Estimated by a model fitted to DFT

{"compound": "Si", "system": "pair made of a nickel interstitial defect and a cobalt interstitial defect", "method": "surrogate HSE06", "pair binding energy for (Co_i–Ni_i)[0] from Co_i[0] + Ni_i[0] (isolated defects minus complex) [eV]": 0.18}
{"compound": "4H-SiC", "system": "pair made of a manganese interstitial defect and a chlorine dopant on a carbon site", "method": "ML-estimated HSE06", "pair binding energy for EF at midgap (isolated defects minus complex) [eV]": 0.47}
{"compound": "baddeleyite-type HfO2", "system": "pair made of a lithium interstitial defect and an oxygen monovacancy", "method": "ML-estimated HSE06", "pair binding energy for EF at midgap (isolated defects minus complex) [eV]": -0.17}
{"compound": "GaN", "system": "pair made of a niobium dopant on a gallium site and an arsenic dopant on a nitrogen site", "method": "surrogate HSE06", "pair binding energy for EF at midgap (isolated defects minus complex) [eV]": 0.25}